Estimated by a model fitted to DFT

According to surrogate HSE06, a nearest-neighbor Mn_i–V_Si pair in elemental silicon (remark: shallow levels aren't counted) has a transition level above valence band (+1/0) of 0.36 eV.
According to surrogate HSE06, a nearest-neighbor V_Sn–As_Sn pair in tetragonal rutile tin(IV) oxide has a binding energy (positive if they attract) (Fermi level at the valence band's top) of 0.95 eV.
According to surrogate HSE06, a nearest-neighbor Cu_i–V_O pair in rutile titanium(IV) oxide in #136 has a binding energy (positive if they attract) (v_O(+2) + Cu_i(+1) → v_O–Cu_i(+3)) of 0.35 eV.
According to ML-predicted r2SCAN, helium interstitial migration in zinc telluride (charge state 0) has a migration barrier of 0.66 eV.